Calculated results with some random noise added

With approximate HSE06, we obtain for Zr substituting for Al in the first coordination shell of the Ti_Al substitutional defect in α-Al2O3 an energy lowering upon pairing, Ti_Al(-1) + Zr_Al(0) → Ti_Al–Zr_Al(-1) of 1.31 eV. With approximate HSE06, we obtain for silicon at a hafnium site in HfO2 (space group Pca21) a transition level above valence band (-1/-2) of 4.71 eV. Calculations on the V_Hf-V_O pair in HfZrO4 (space group Pc) (an ordered alloy) with approximate HSE06 (remark: v_Hf can rearrange into a lower defect) yield a binding energy (positive if they attract) (v_Hf(-4) + v_O(+1) → v_Hf–v_O(-3)) of 1.08 eV. With approximate HSE06, we obtain for a N interstitial in 4H-SiC (remark: N_i can rearrange into a lower defect) a +2/+1 thermodynamic level (from VBM) of 0.07 eV. Calculations on an oxygen atom occupying a nitrogen site next to a V_B vacancy in c-BN with approximate HSE06 yield a -1/-2 charge-state transition energy above the VBM of 3.12 eV.